Approximate values from a learned model for real and hypothetical materials (not simulated directly):

Within ML-r2SCAN+rVV10, Li2C6H4O8S2·2H2O in P-1, triclinic is found to have a widest phonon gap of 1304 cm-1. Within ML-r2SCAN meta-GGA, GaH3 in Fd-3m, cubic is found to have a widest phonon gap of 869 cm-1. C3PdTi2 in P-3m1, trigonal was studied in ML-r2SCAN meta-GGA, where its widest phonon gap equals 111 cm-1. Within ML-r2SCAN+rVV10, AlCdSbSe in R3m, rhombohedral is found to have a widest phonon gap of 93 cm-1. CGeTiZr in P63/mmc, hexagonal was studied in ML-r2SCAN meta-GGA, where its widest phonon gap equals 190 cm-1. Within ML-r2SCAN meta-GGA, Ta5Sb4 in I4/m is found to have a widest phonon gap of 0 cm-1. FeK2O7OsRb2 in I-4m2, tetragonal was studied in ML-r2SCAN meta-GGA, where its widest phonon gap equals 238 cm-1. Within ML-r2SCAN meta-GGA, BiNbO4 in C2/m, monoclinic is found to have a widest phonon gap of 16 cm-1.